Machine-learning estimates, not calculations

ML-r²SCAN+rVV10 run on film of YPt3(100) on Ir4Si5(001) finished: work of separation = 4.79 J m⁻²
ML-r²SCAN+rVV10 run on Rh(001)–VN(001) interface (remark: this method has passed no lab check, and failed one on pairs that react) finished: work of separation = 2.9 J m⁻²
ML-r²SCAN+rVV10 run on film of PdCoO2(0001) on Ba3V2O8(0001) (remark: this method failed a lab check: work of separation) finished: work of separation = 1.31 J m⁻²
ML-r²SCAN+rVV10 run on Pm-3m ScRh3(110) on P63/mmc Cr2AlC(0001) finished: work of separation = 5.1 J m⁻²